Crystal & Space group & Method & Zero-point energy [meV/atom] \\
\hline
LaMg2Pd & Cmcm & ML-r²SCAN & 27 \\
KSrBiTeO6 & P-1 & ML-r²SCAN & 53 \\
Ti3CAs & Cmcm & ML-r²SCAN & 57 \\
KRb3Li2As2O8 & P-1 & ML-r²SCAN & 60 \\
In2Mo2O7 & I41/a & ML-r2SCAN+U & 62 \\
Mg3V2O8 & P21/c & ML-r²SCAN & 78 \\
NaTlFPO3 & C2 & ML-r2SCAN+rVV10 & 69 \\
BiO(PO4) & P212121 & ML-r2SCAN+U & 84 \\
Mn3Ga2Ge3 & P63/mcm & ML-r²SCAN & 29 \\
C11H9N3 & P-1 & ML-r²SCAN & 209 \\
Sm6TaAlC3N6O10 & P21 & ML-r²SCAN & 83 \\
Ba2ThTe4 & I4/mmm & ML-r2SCAN+rVV10 & 15 \\
Ca2As3Br & C2/c & ML-r2SCAN+rVV10 & 27 \\
MnPdSeO6 & P-31c & ML-r2SCAN+U & 76 \\
Sr2Sc2HfTe5 & C2/m & ML-r²SCAN & 21 \\
K3InO3 & I-43m & ML-r²SCAN & 40 \\
TbInF4 & Pmc21 & ML-r²SCAN & 38 \\
Mn3SnTi2O9 & Pmm2 & ML-r²SCAN & 64 \\
TiV3Mo34 & R-3m & ML-r²SCAN & 37 \\
TiMo2Te6 & Fdd2 & ML-r²SCAN & 27 \\
Cu2ZrF8 & I222 & ML-r²SCAN & 52 \\
NaB3O5 & C2/c & ML-r²SCAN & 120 \\
Sr2Cu3O4Br2 & I4/mmm & ML-r²SCAN & 44 \\
RhMnSe2I & C2/m & ML-r2SCAN+rVV10 & 27 \\